# ML estimates for materials that may not exist (not first-principles results)

Q: What does ML-HSE06 give for Rb4B9S9 in P-1?
A: The predicted energy gap is 4.1 eV.

Task: estimate the ML-r2SCAN result for the (10-14) surface of Mg2Ta2C3 in R-3m.
Answer: electron work function 3.7 eV

Q: What does ML-r2SCAN give for Sr2IrAuC in P4/mmm?
A: The predicted energy gap is 0.0 eV.

Task: estimate the ML-HSE06 with spin–orbit coupling result for the Si0.09375Ge0.90625/Al0.8125Ga0.1875As heterojunction grown on GaAs(001) (remark: this method failed a lab check).
Answer: hole barrier from Si0.09375Ge0.90625 into Al0.8125Ga0.1875As 1.1 eV

Q: What does ML-PBEsol+U give for Bi2Rh4O9 in Pbam?
A: The ε_∞ is 10.

Task: estimate the ML-PBEsol result for the (100) surface of YBi in Fm-3m.
Answer: surface energy γ 0.6 J m-2

Task: estimate the ML-r²SCAN+rVV10 result for non-crystalline Sb29Si8Se33Te30 (remark: a learned potential made the glass).
Answer: E-modulus 18 GPa

Q: What does ML-r²SCAN+rVV10 give for La12Si2Te3Se4S3 in C2/m?
A: The bulk elastic modulus is 68 GPa.

Q: What does ML-r²SCAN+rVV10 give for a CdS(110) (F-43m)/NiSi(111) (Pnma) stack (remark: this method failed a lab check)?
A: The W_sep is 1.4 J m-2.

Task: estimate the ML-r²SCAN+rVV10 with HSE06 band edges result for GeO2(110) (P42/mnm) covered by Y2O3(110) (Ia-3).
Answer: hole barrier from Y2O3 into GeO2 0.7 eV

Q: What does ML-r2SCAN give for the interface between V5Si3 and BP(110)?
A: The interfacial energy is 2.1 J m-2.

Q: What does ML-r²SCAN+rVV10 give for Sc3AlCr3O15 in Ia-3?
A: The hole effective mass m_h* is 7 m_0.

Task: estimate the ML-r2SCAN result for Hf4TeCS2 in P63/mmc.
Answer: free-carrier plasma frequency 3.1 eV

Q: What does ML-HSE06 give for Fe2Cu3Mo3O14 in Im-3m?
A: The predicted energy gap is 0.1 eV.

Q: What does ML-r²SCAN+rVV10 with HSE06 band edges give for a Te_i center in ordered Hg0.5Zn0.5Te in Cm (remark: further charges may be stable)?
A: The (+/0) thermodynamic transition level above the valence band edge is 0.2 eV.

Task: estimate the ML-r²SCAN with HSE06 band edges result for a Cl_O center in LaGaO3 in Pnma (remark: further charges may be stable).
Answer: (+/0) thermodynamic transition level above the valence band edge 5.4 eV